tetragonal Cr2NiCo intermetallic (space group #139) / ML-r²SCAN / Drude plasma frequency 4.19 eV
Y6ZnSb2 (space group P-62m), (10-10) surface / ML-r²SCAN / work function φ 3.18 eV
BeGeP2 (space group Pna21) / ML-r²SCAN / r2SCAN-calculated ε_inf 9.7
film of rhombohedral NaHF2(01-12) on tetragonal NbP(101) / ML-r²SCAN+rVV10 (remark: this method failed a lab check) / interface separation energy 0.67 J m⁻²